Surrogate-model predictions

Al1 N1, v_Al-mediated Na_Al diffusion, 5- charge state by ML-estimated HSE06 hybrid DFT => migration barrier 2.5 eV
β-Ga₂O₃ [C2/m, no. 12], v_O-mediated Br_O diffusion, 3+ charge state by ML-r2SCAN meta-GGA => migration barrier 2.1 eV
ordered Hf₀.₅Zr₀.₅O₂ [Pc, no. 7], lithium–strontium complex (Liᵢ–Sr_Zr), an ordered alloy by surrogate HSE06 hybrid DFT => pair binding energy (energy released on pairing) for neutral defects 4.24 eV
baddeleyite-type HfO₂, tungsten–tungsten complex (W_Hf–W_Hf) by ML-predicted HSE06 hybrid DFT => pair binding energy (energy released on pairing) for W_Hf¹⁺ + W_Hf²⁺ -> (W_Hf–W_Hf)³⁺ -0.14 eV